Learned estimates of DFT results for possibly hypothetical materials (not simulated directly).

We ran ML-DFT (r2SCAN) on Ge₂Pt₂Y (110) (I4̄2m, #121) and found that its directionally averaged tensile surface stress is 1.69 N/m.
When CdTe₂Zn (110) (Pmn2₁, #31) is calculated with ML-r2SCAN+rVV10, the directionally averaged tensile surface stress is 0.26 N/m.
We ran ML-DFT (r2SCAN) on the (103) surface of Ba2TiS4 (I4/mmm) and found that its directionally averaged tensile surface stress is 0.20 N/m.
We ran ML-DFT (r2SCAN) on O₃Zr₂ (112) (P4̄m2, #115) and found that its directionally averaged tensile surface stress is 2.65 N/m.
When S₃SeTi₃ (210) (P2/m, #10) is calculated with ML-DFT (r2SCAN), the directionally averaged tensile surface stress is 0.80 N/m.
We ran ML-DFT (r2SCAN) on Al₄AuPd₃Y₂ (001) (P4̄m2, #115) and found that its directionally averaged tensile surface stress is 0.74 N/m.
We ran ML-DFT (r2SCAN) on the (101) surface of HoPS (Pnma) and found that its directionally averaged tensile surface stress is 0.93 N/m.
When the (0001) surface of RhAlO3 (R-3c) is calculated with ML-DFT (r2SCAN), the directionally averaged tensile surface stress is -2.73 N/m.